amorphous Ga12As8S80 | ML-HSE06 (remark: a learned potential made the glass) | predicted E_g (without band tails): 2.4 eV
ZnGeAs2 (I-42d), Si on As's site | ML-r²SCAN with HSE06 band edges (remark: further charges may be stable) | (1−/0) CTL above the VBM: 0.0 eV
PdSb2(100)/Hf3Al3C5(0001), fit 2 | ML-r²SCAN+rVV10 (remark: this method failed a lab check) | work of separation per unit area: 2.1 J/m^2
HfO2–Ta2O5–GeO2 glass (77.6 mol% HfO2, 9.3 mol% Ta2O5, 13.1 mol% GeO2) | ML-r²SCAN+rVV10 (remark: a learned potential made the glass) | formation energy per atom: -3.4 eV per atom